ML estimates (not simulated directly):

With ML-r2SCAN with HSE06's shift, we obtain for melt-quenched amorphous Hf0.79Ge0.21O2 (remark: a learned potential made the glass; this method failed a lab check) a predicted Tauc bandgap E_g of 5.31 eV. With ML-r2SCAN meta-GGA, we obtain for Pb2As2O7 (C2) (at 300 kelvin) a κ_lat without phonon-isotope scattering of 0.79 W/(m K). Calculations on melt-quenched amorphous TeO2-Bi2O3-SiO2-GeO2 (13.3 mol% SiO2, 10.5 mol% Bi2O3 and 9.9 mol% GeO2, balance TeO2) with ML-r2SCAN+rVV10 (remark: a learned potential made the glass) yield a ΔE_f of -1.42 eV/atom. Calculations on Ba2CrO5 (Pna21) with ML-r2SCAN meta-GGA yield a conduction-band effective mass of 19.4 m_0.